Estimates for ideal, clean interfaces

Fm-3m K2Pt (111) on a R-3m Ca2AsI (0001) substrate by ML-estimated r2SCAN+rVV10 → work of interfacial separation 0.3 J/m^2
P63/mcm Zr5Al3C (10-10) on a R-3m RbLuO2 (0001) substrate by ML-estimated r2SCAN+rVV10 (remark: this method failed a lab check: work of separation) → work of interfacial separation 0.4 J/m^2